Machine-learning estimates, not calculations

Crystal; Space group; System; Functional; Remark; Result
beta-trisilicon tetranitride; P6_3/m, No. 176; boron–carbon defect pair (B_Si–C_N); estimated HSE06; shallow levels aren't counted; (-2/-1) level relative to the valence band maximum 3.25 eV
tetragonal SrTiO3; I4/mcm; Fe on Ti's site next to interstitial F; ML-estimated HSE06; shallow levels aren't counted; (-1/0) level relative to the valence band maximum 0.93 eV
4H-carborundum; -; chlorine–potassium defect pair (Cl_C–K_Si); ML-predicted HSE06; shallow levels aren't counted; (-1/0) level relative to the valence band maximum 2.4 eV
tungstenite (tungsten(IV) sulfide); P6_3/mmc, No. 194; lanthanum–molybdenum defect pair (La_W–Mo_W); ML-HSE06; shallow levels aren't counted; (-1/0) level relative to the valence band maximum 0.34 eV
quartz (silicon(IV) oxide); P3_221, No. 154; germanium–phosphorus defect pair (Ge_Si–P_O); ML-predicted HSE06; shallow levels aren't counted; (-1/0) level relative to the valence band maximum 3.9 eV
ceria (ceric oxide); -; tungsten–fluorine defect pair (W_Ce–F_i); surrogate HSE06; shallow levels aren't counted; (+1/+2) level relative to the valence band maximum 0.59 eV
monoclinic indium gallium zinc oxide (InGaZnO4); P2/m, No. 10; beryllium–yttrium defect pair (Be_Zn–Y_Ga), alloy in an ordered configuration; estimated HSE06; shallow levels aren't counted; (0/+1) level relative to the valence band maximum 0.42 eV
tetragonal zirconium(IV) silicate (ZrSiO4); I4_1/amd, No. 141; beryllium–gallium defect pair (Be_Zr–Ga_Si); surrogate HSE06; shallow levels aren't counted; (-2/-1) level relative to the valence band maximum 1.75 eV
gallium mononitride (GaN); -; niobium–gallium defect pair (Nb_Ga–Ga_i); ML-estimated HSE06; shallow levels aren't counted; (+3/+5) level relative to the valence band maximum 0.75 eV
o-hafnium(IV) oxide; Pca2_1, No. 29; nitrogen–phosphorus defect pair (N_O–P_O); surrogate HSE06; shallow levels aren't counted; (+4/+6) level relative to the valence band maximum 1.65 eV
hafnon (hafnium(IV) silicate); -; cadmium–strontium defect pair (Cd_Si–Sr_Hf); surrogate HSE06; shallow levels aren't counted; (0/+1) level relative to the valence band maximum 0.43 eV
rutile titanium(IV) oxide; -; chlorine–phosphorus defect pair (Cl_O–P_Ti); ML-estimated HSE06; shallow levels aren't counted; (0/+2) level relative to the valence band maximum 3.05 eV
indium monophosphide (InP); -; arsenic–carbon defect pair (As_In–C_P); ML-HSE06; shallow levels aren't counted; (0/+1) level relative to the valence band maximum 0.98 eV
cubic diamond (carbon); -; tin–iron defect pair (Sn_C–Fe_i); surrogate HSE06; shallow levels aren't counted; (+1/+2) level relative to the valence band maximum 1.04 eV
zinc-blende GaAs; F-43m; Ga on As's site next to Ti on Ga's site; estimated HSE06; shallow levels aren't counted; (0/+1) level relative to the valence band maximum 0.13 eV
monoclinic zirconium(IV) oxide; -; calcium–magnesium defect pair (Ca_Zr–Mg_Zr); surrogate HSE06; shallow levels aren't counted; (-4/-2) level relative to the valence band maximum 2.05 eV